# Output of a DFT surrogate for materials that may not exist

LiCd2Br5 (I4/mcm), (001) surface, from the bulk band edges by ML-HSE => ionization potential 7.54 eV
LiBeSb (P4/nmm), (001) surface, from the bulk band edges by ML-HSE => ionization potential 3.33 eV
WS2 (P63/mmc), (0001) surface, from the bulk band edges by ML-r2SCAN+rVV10 => ionization potential 5.32 eV
tetragonal ZnGeAs2 (I-42d), (001) surface, from the bulk band edges by ML-HSE => ionization potential 5.28 eV
Cs2MnF4 (I4/mmm), (100) surface, from the bulk band edges by ML-HSE => ionization potential 4.88 eV
orthorhombic Ni3MgO4 (Pmmm), (102) surface, from the bulk band edges by ML-HSE => ionization potential 5.66 eV
tetragonal Li2CuTaTe4 (P-42m), (100) surface, from the bulk band edges by ML-r2SCAN+rVV10 => ionization potential 4.34 eV
Zn2LuO2N (Cmc21), (310) surface, from the bulk band edges by ML-r²SCAN => ionization potential 5.17 eV
SnB2S4 (Cccm), (131) surface, from the bulk band edges by ML-HSE => ionization potential 6.07 eV
cubic CoCsS (P213), (210) surface, from the bulk band edges by ML-HSE => ionization potential 3.37 eV
monoclinic LaMoO4Cl (P21/c), (011) surface, from the bulk band edges by ML-r²SCAN => ionization potential 8.01 eV
tetragonal HfSiO4 (I41/a), (110) surface, from the bulk band edges by ML-r²SCAN => ionization potential 8.08 eV
C10H6N4O5Zn (P-1), (100) surface, from the bulk band edges by ML-r²SCAN => ionization potential 6.58 eV
monoclinic MnMoO4 (P2/c), (11-1) surface, from the bulk band edges by ML-HSE => ionization potential 7.29 eV
tetragonal CsAl(NH2)4 (P4/n), (001) surface, from the bulk band edges by ML-r2SCAN+rVV10 => ionization potential 4.19 eV
trigonal NaZnScF6 (P-31c), (10-12) surface, from the bulk band edges by ML-r²SCAN => ionization potential 9.35 eV
orthorhombic CuNb2O6, (100) surface, from the bulk band edges by ML-r²SCAN => ionization potential 6.67 eV
monoclinic CaZrSiO5 (C2/c), (11-1) surface, from the bulk band edges by ML-r²SCAN => ionization potential 7.09 eV
SrMnSO6 (P312), (0001) surface, from the bulk band edges by ML-r2SCAN+U => ionization potential 3.67 eV
LuVO4 (I41/a), (001) surface, from the bulk band edges by ML-r²SCAN => ionization potential 7.77 eV
triclinic Ti2Cr2O7 (P-1), (010) surface, from the bulk band edges by ML-r²SCAN => ionization potential 5.95 eV
orthorhombic MgP2 (Pna21), (110) surface, from the bulk band edges by ML-r²SCAN => ionization potential 4.99 eV
C12H12BaI2N6 (P-1), (010) surface, from the bulk band edges by ML-r2SCAN+rVV10 => ionization potential 5.65 eV
orthorhombic GaSbO4 (C2221), (011) surface, from the bulk band edges by ML-r²SCAN => ionization potential 8.50 eV